We used a machine-learned model to estimate what the named method would give for every value below; these are not calculations or measurements. Some random noise has been added.

ML-predicted HSE06 hybrid DFT puts the binding energy of the complex for neutral pair from neutral constituents (isolated defects minus complex) for the Bi<sub>O</sub>-Cl<sub>i</sub> complex in beta-gallium oxide (C2/m, #12) at about 0.6 eV.
The ML-predicted HSE06 hybrid DFT value of the binding energy E<sub>b</sub> for neutral pair from neutral constituents (energy released on pairing) for F on C's site next to interstitial Fe in 3C-SiC (F-43m) is about 2.9 eV.
Q: What is the ML-predicted HSE06 hybrid DFT binding energy for neutral pair from neutral constituents (> 0 is attractive) for a Ta–Zn defect pair (Ta_i–Zn_Hf) in monoclinic ordered Hf0.5Zr0.5O2 (Pc, ordered alloy)? A: about 6.8 eV.
What does ML-predicted HSE06 hybrid DFT give for the binding energy for neutral defects (isolated defects minus complex) of Pt substituting for Ga adjacent to the Ta interstitial in CuAu-I ordered In0.5Ga0.5As (alloy with ordered site occupancy)? 1.9 eV.
Question: For the vacancy-Pd pair (V_N–Pd_Ga) in wurtzite GaN, what is the binding energy Eb for neutral defects (isolated defects minus complex) in ML-predicted HSE06 hybrid DFT? Answer: 2.9 eV.
Our ML-predicted HSE06 hybrid DFT estimate of the binding energy (positive if they attract) (between neutral defects) for a Na–Y defect pair (Naᵢ–Y_{In}) in bixbyite In₂O₃ (#206) is 0.4 eV.
The entry for Al in an interstitial position next to Ti in an interstitial position in cubic zinc telluride (F-43m) records the ML-predicted HSE06 hybrid DFT pair binding energy (neutral pair from neutral constituents, positive = bound) as about 1.16 eV.
